# Learned estimates of DFT results for possibly hypothetical materials

When C12H20Cl2PtS2 (P21/c) is calculated with ML-r²SCAN+rVV10, the m_e* is 5.4 m₀.
When Rb3KVCl6 (R-3c) is calculated with ML-r²SCAN+U+rVV10, the m_e* is 12.7 m₀.